ML-r²SCAN predicts that the (10-10) surface of Ba10Mn3Si7 (space group P63/mcm) has a surface energy of 0.52 J/m2.
ML-r²SCAN predicts that BaFeIrB2 (space group Fdd2) has a bulk modulus of 110 GPa.
ML-r2SCAN+rVV10 gives Cs4SrCaYb2Bi2Sb2 (space group P-4m2, No. 115) (temperature: 300) a mean lattice thermal conductivity with one isotope of each element at 300 K by the Boltzmann equation in r2SCAN of 0.78 W/(m K).
ML-r2SCAN with HSE06 band edges predicts that substitutional Tm on the Ba site in BaCu2O2 (space group I41/amd, No. 141) (at the defect's most favorable μ limit) (remark: further charges may be stable) has a formation energy with Fermi level in mid gap of 2.18 eV.
ML-r²SCAN gives BaMg6Ag2 (space group P4/mmm, No. 123) a bulk modulus of 38.0 GPa.
ML-HSE predicts that Sc4SiTe3 (space group R-3m, No. 166) has a predicted band gap of 0.00 eV.
ML-r²SCAN predicts that a-SiO2/a-HfO2 (oxide layer: 75% P + 25% Sc) (remark: a learned potential made the glass; this method failed a lab check; the HfO2 is largely crystalline) has a threshold shift of -0.395 V.
ML-HSE gives Cs2NaEuBr6 (space group Fm-3m, No. 225) a predicted band gap of 1.55 eV.
ML-r2SCAN+rVV10 gives the interface between Pt (111) and B-terminated aluminium diboride-type ScB2 (11−21) (remark: this method failed a lab check) a work of separation of 4.60 J/m².
ML-r2SCAN with HSE06 band edges predicts that substitutional Gd on the Pd site in Hf2Zr2Os2PdPtSb4 (space group Pmm2, No. 25) (remark: further charges may be stable; 4f levels left out) has a transition level above valence band (+1/0) of 0.88 eV.
ML-r²SCAN predicts that Sc in dilute solid solution in gold (space group Fm-3m, No. 225) has a heat of solution from its element of -2.52 eV.
ML-r2SCAN+rVV10 predicts that WO(Te2O5)(TeO3) (space group Cc, No. 9) has a formation energy of -1.43 eV/atom.